Surrogate-model predictions

When Li-terminated LiAlO2(101) covered by Na(110) is calculated with ML-r²SCAN+rVV10 (remark: this method failed a lab check: a work of adhesion's change between two substrates), the work of separation is 0.42 J/m².

When the LaB6(111)/AlTi4N3(0001) interface is calculated with ML-r²SCAN+rVV10, the work of separation is 3.97 J/m².

We ran ML-r²SCAN+rVV10 on the Lu(10-10)/GaAs(100) interface (remark: this method failed a lab check: work of separation) and found that its work of separation is 3.21 J/m².

We ran ML-r²SCAN+rVV10 on the MoP(10-10)/FeRh(100) interface and found that its work of separation is 3.97 J/m².

When I41md TaAs(001) on Imm2 SrSi6N8(100) is calculated with ML-r²SCAN+rVV10 (remark: this method failed a lab check: work of separation), the work of separation is 3.68 J/m².

When the CaSe(100)/NaCl(110) interface is calculated with ML-r²SCAN+rVV10, the work of separation is 0.35 J/m².

We ran ML-r²SCAN+rVV10 on the Ni3Sn4(001)/Ir3Ge7(100) interface and found that its work of separation is 2.05 J/m².

When the Pd20Te7(01-12)/BiOBr(001) interface is calculated with ML-r²SCAN+rVV10 (remark: this method failed a lab check: work of separation), the work of separation is 0.44 J/m².